Neural-network predictions for possibly hypothetical materials (not first-principles results).

Nb_W in Sr3W2O9 [C2/c] was studied in ML-r²SCAN with HSE06 band edges (remark: further charges may be stable), where its (0/-1) charge transition level above the VBM equals 1.0 eV.
Within ML-HSE, the (10-1) surface plane of Ba2OTe [P-1] (from the bulk band edges) is found to have an ionization potential of 4.3 eV.
Within ML-PBEsol+SOC, Re3N [P-6m2] is found to have an intrinsic resistivity at 300 K of 14 μΩ cm.
Ta3In2C2 [R-3m] was studied in ML-r²SCAN, where its estimated band-gap energy equals 0.0 eV.
non-crystalline Ta-Si-Mg-O-N (cation ratio Ta:Si:Mg = 42:42:16, N/(N+O) = 0.2) was studied in an ML model of a learned potential, where its mass density ρm equals 5.0 g/cm3.
Within ML-r²SCAN, the (100) surface plane of K2BeTi5S12 [P4/n] is found to have an ionization potential of 5.3 eV.
LaPt5 [P6/mmm] was studied in ML-r²SCAN, where its free-carrier plasma frequency equals 4.9 eV.
A neutral Mg vacancy in Cd4MgS5 [R3m] (Mg-rich) was studied in ML-r²SCAN, where its formation energy E_f equals 6.2 eV.
Within ML-r²SCAN, K16Co4As9Ir3S8O24 [P-1] is found to have an enthalpy of formation of -1.5 eV atom⁻¹.
BaSrYNbO6 [F-43m] was studied in ML-r²SCAN, where its electron effective mass m* equals 0.8 m0.
Pr2(CN2)3 [C2/m] was studied in ML-r²SCAN, where its G-modulus equals 35 GPa.
Within ML-r²SCAN, the amorphous SiO2/HfO2 interface modified by an oxide layer of 75 at.% Pr and 25 at.% Ta on a cation basis (remark: a learned potential made the glass; this method failed a lab check; the HfO2 is largely crystalline) is found to have a shift in threshold voltage of -0.45 V.
V_Mn in Mn2Mo3O8 [P-1] (in the growth that favours it most) was studied in ML-r²SCAN with HSE06 band edges (remark: further charges may be stable), where its defect formation enthalpy with the Fermi energy at midgap equals 0.9 eV.
The (110) surface plane of HfSc5Al2CuAu5 [Pbam] was studied in ML-r²SCAN, where its vacuum work function equals 3.7 eV.
Within ML-r²SCAN+rVV10, Ni(001) in contact with Nb2C(01−11) (remark: this method failed a lab check) is found to have a reversible work per unit area to separate the interface into two free surfaces of 4.4 J/m².
Ta2OsPt3Si4 [P-4m2] was studied in ML-r²SCAN, where its enthalpy of formation equals -0.6 eV atom⁻¹.
Within ML-r²SCAN, Mg16Cu3Sn5Pd8 [P2/m] is found to have a free-carrier plasma frequency of 4.8 eV.
Within ML-r²SCAN, W3Pd/amorphous HfO2 (remark: a learned potential made the glass) is found to have a rigid work of separation of 2.3 J/m².
Within an ML model of the study of a defect (r²SCAN, against HSE06's band edges), H_i in Zr2ON2 [C2/m] (remark: further charges may be stable) is found to have a ΔHf of the defect at EF = E_VBM + Eg/2 in its most favorable growth limit of 0.5 eV.
Within ML-GGA-PBEsol, Ti3B2 [P4/mbm] is found to have a G-modulus of 130 GPa.
Within ML-r²SCAN with HSE06 band edges, O_F in LiAuF4 [C2/c] (remark: further charges may be stable) is found to have a (0/-1) charge transition level above the VBM of 3.7 eV.
amorphous Al70Pt30 oxide was studied in ML-r²SCAN+rVV10 (remark: a learned potential made the glass), where its material density equals 5.0 g/cm3.
Zn(0001) in contact with LaInO3(001) was studied in ML-r²SCAN+rVV10 with HSE06 band edges, where its electron barrier height equals 1.4 eV.
Interstitial Sr (Sr_i) diffusion in SrMoO4 [I4_1/a] (ion charge: 2, path: the easiest) was studied in ML-r²SCAN on a learned potential's paths, where its migration energy ΔEm equals 0.4 eV.